About these data: all values are estimated by a machine-learned model of the named method and are neither calculated nor measured. Some random noise has been added.

The estimated HSE06 result for the pair stabilization energy (energy saved by combining two neutral defects into a neutral complex) of the Pt-on-Si substitution and substitutional Zn on the Si site side by side in SiGe, ordered as zinc blende (the real alloy is random) is 0.24 eV.
If you need the defect binding energy (pair and separate parts all uncharged, positive means bound) for the first-neighbour pair formed by a single Pt atom replacing Si and Cu on the Ge sublattice in SiGe (F-43m), estimated HSE06 gives 0.82 eV.
At the estimated HSE06 level, the defect-defect binding energy for Al on a host lattice site paired with the Pd_Ge substitutional defect at nearest-neighbour distance in Ge (remark: all defects neutral) is about 0.64 eV.
The total binding energy for a vacancy decorated with one Mg and one Te on adjacent substitutional sites in Ge (Fd-3m) (remark: all defects neutral), according to estimated HSE06, is 4.53 eV.
For the defect in Ge made by adding an interstitial C atom to a vacant site bordered by one Al in substitutional positions, estimated HSE06 gives the sequential binding energy (energy with which the preformed neutral cluster holds one further neutral interstitial) as 4.60 eV.
The value we adopt for the estimated HSE06 trapping energy (energy released when the neutral cluster binds one more neutral interstitial) of one Ag atom in an interstitial position trapped by the vacancy-centred Ga3V cluster in germanium is 3.3 eV.
Next is a monovacancy with one B and three In substituted in its first shell in germanium, where estimated HSE06 puts the total neutral-cluster binding energy at about 3.0 eV.
The estimated HSE06 value of the total binding energy (energy released on assembling the neutral cluster from isolated neutral defects) for a cluster of one N and three Sn substituted next to a vacancy in germanium is about 3.2 eV.
Estimated HSE06 puts the complex binding energy (sum of the two neutral formation energies minus that of the neutral pair) for Sb on the Si sublattice and the Co interstitial in adjacent positions in the Si (Fd-3m) lattice at 0.5 eV.
The estimated HSE06 result for the defect-pair binding energy (all species neutral, positive for attraction) of one Cd atom in place of a host Si atom as a nearest neighbour of the Si vacancy in silicon is about 2.2 eV.
Within estimated HSE06, the pair binding strength (energy by which the neutral pair lies below its separate neutral constituents) for an extra Pd atom between lattice sites directly beside Re occupying one Ge site in SiGe, ordered as zinc blende (the real alloy is random) comes to 1.4 eV.
Within estimated HSE06, the cumulative binding energy for the Mg2Te2V cluster in Ge (remark: all defects neutral) comes to about 7.49 eV.
For a cluster of two As and two P substituted next to a vacancy in Ge (Fd-3m) (remark: all defects neutral), the estimated HSE06 overall binding energy is about 6.17 eV.
